Task: estimate the ML-r2SCAN result for the (110) surface of triclinic ZnGe2O5 (P-1, triclinic) (from the bulk band edges).
Answer: VBM depth below vacuum 7.72 eV